VO in Cccm (at 300 K) was studied in ML-r²SCAN+U, where its lattice thermal conductivity κ_pure of isotopically pure material equals 53 W m-1 K-1.
Within ML-r²SCAN+rVV10, Ta₂PdO₇ in Pnna (temperature: 300 K) is found to have a lattice thermal conductivity κ_pure of isotopically pure material of 9.4 W m-1 K-1.